These calculated values have been blurred a little, so none is exact.

For reference, the approximate r2SCAN meta-GGA metastable (-3/-2) defect level above the top of the valence band for the oxygen-germanium pair (O_i–Ge_Zr) in monoclinic zirconia (P21/c, monoclinic) is 4.1 eV.
In this work, the metastable (-1/0) defect level above the top of the valence band for the vacancy-titanium pair (V_O–Ti_Hf) in HfO2 (hafnium oxide) (Pca21, orthorhombic) at the approximate PBE0 level is 4.87 eV.
For a system consisting of the copper-tin pair (Cu_i–Sn_Si) in low quartz (silica) (remark: the host may rearrange around Sn_Si–Cu_i(-1)), the approximate HSE06 hybrid DFT metastable (-1/0) defect level above the top of the valence band is 4.6 eV.
The approximate HSE06 hybrid DFT value of the metastable (0/+1) defect level above the top of the valence band for the hydrogen-zirconium pair (H_i–Zr_Al) in α-alumina is about 3.31 eV.
For Zr on Ga's site next to interstitial O in beta-Ga2O3 (C2/m), the metastable (-1/0) defect level above the top of the valence band expected from approximate r2SCAN meta-GGA is 2.13 eV.
Our approximate r2SCAN meta-GGA estimate of the metastable (-3/-2) defect level above the top of the valence band for the magnesium-germanium pair (Mg_Zr–Ge_Zr) in monoclinic zirconia (P21/c, monoclinic) is 3.26 eV.
If you need the metastable (-2/-1) defect level above the top of the valence band for Ge on Si's site next to Ti on Si's site in beta-Si3N4 (P63/m), approximate r2SCAN meta-GGA gives 4.98 eV.
The approximate PBE0 data give the metastable (-3/-2) defect level above the top of the valence band for the calcium-barium pair (Ca_Hf–Ba_Hf) in monoclinic hafnium oxide (P21/c, monoclinic) (remark: the host may rearrange around Ba_Hf–Ca_Hf(-2)) as about 1.94 eV.
When a vacancy on the oxygen sublattice (V_O) in low quartz (silica) is treated with approximate HSE06 hybrid DFT, the metastable (+1/+2) defect level above the top of the valence band is about 3.13 eV.
Our approximate r2SCAN meta-GGA estimate of the metastable (-1/0) defect level above the top of the valence band for C on O's site next to F on O's site in HfO2 (Pca21) is about 1.96 eV.
Modelling Al on Hf's site next to Y on Hf's site in monoclinic HfO2 (P21/c) with approximate HSE06 hybrid DFT, one finds that the metastable (-2/-1) defect level above the top of the valence band is about 1.5 eV.
Property: metastable (-2/-1) defect level above the top of the valence band; system: Mg on Zr's site in monoclinic ZrO2 (P21/c); approximate HSE06 hybrid DFT value: about 1.52 eV.
Estimated metastable (-1/0) defect level above the top of the valence band for interstitial H in beta-Si3N4 (P63/m) (approximate HSE06 hybrid DFT): about 2.09 eV.
Density functional theory with approximate HSE06 hybrid DFT puts the metastable (+2/+3) defect level above the top of the valence band for the yttrium-nitrogen pair (Y_Zr–N_O) in monoclinic zirconia (P21/c, monoclinic) at 1.45 eV.
